Rough figures, taken from calculations and perturbed at random.

Note that the approximate r2SCAN conduction-band offset (Si0.5Ge0.5 minus Si) for the interface of Si0.5Ge0.5 grown on (001) silicon (remark: the alloy is an ordered stand-in) is -0.10 eV.
Result for a substitutional S impurity paired with a substitutional Au impurity (SSi–AuSi) in Si, approximate HSE06 level, donor ionization energy (+1/0): about 0.49 eV.
Approximate HSE06 | an interstitial H atom paired with a Nb-for-Mo substitution (H_i–Nb_Mo) in molybdenite (MoS2) (P63/mmc, #194) | binding energy of the complex (neutral defects, isolated defects minus complex) | about 1.49 eV
Note on P-3m1 Ge2As2Te5(0001) on Pca21 ZrO2(100): conduction-band offset (Ge2As2Te5 minus ZrO2) with approximate r²SCAN+rVV10 with HSE06 band edges is about -1.8 eV.
Going by approximate HSE06, the binding energy of the complex (Mg_Zr′′ + Nb_Zr× → (Mg_Zr–Nb_Zr)′′, isolated defects minus complex) for a Nb-for-Zr substitution paired with a Mg-for-Zr substitution (NbZr–MgZr) in monoclinic ZrO2 should be about 0.63 eV.
